Estimates for ideal, clean interfaces

* Ni3P (101)/HfRu (110) interface: surrogate r2SCAN+rVV10 work of separation (WoS) 4.18 J m⁻²
* Zr2InN (0001)/RbN3 (112) interface: surrogate r2SCAN+rVV10 (remark: this method failed a lab check: work of separation) work of separation (WoS) 0.85 J m⁻²
* MgPd (110)/ThSe2 (100) interface: surrogate r2SCAN+rVV10 (remark: this method failed a lab check: work of separation) work of separation (WoS) 1 J m⁻²
* VN (100)/AuZn (111) interface: surrogate r2SCAN+rVV10 work of separation (WoS) 1.35 J m⁻²
* hexagonal C (0001)/TiSi (001) interface: surrogate r2SCAN+rVV10 work of separation (WoS) 0.52 J m⁻²
* Pnma TiSi(110) on I-4 Ni3P(110): surrogate r2SCAN+rVV10 work of separation (WoS) 2.87 J m⁻²
* PdGa (100)/LaPd3 (100) interface: surrogate r2SCAN+rVV10 work of separation (WoS) 2.87 J m⁻²
* Co2FeSi (111)/Nd2O3 (0001) interface: surrogate r2SCAN+rVV10 (remark: this method failed a lab check: work of separation) work of separation (WoS) 2.43 J m⁻²
* Ti5Se4 (100)/Os (10-10) interface: surrogate r2SCAN+rVV10 work of separation (WoS) 2.73 J m⁻²
* ZnAl2Te4 (100)/CuCrO2 (1-102) interface: surrogate r2SCAN+rVV10 work of separation (WoS) 0.53 J m⁻²
* Im-3m Mo(100) on P3121 IrGe4(10-11): surrogate r2SCAN+rVV10 work of separation (WoS) 3.95 J m⁻²
* HfC (100)/ZnSnSb2 (100) interface: surrogate r2SCAN+rVV10 (remark: this method failed a lab check: work of separation) work of separation (WoS) 0.94 J m⁻²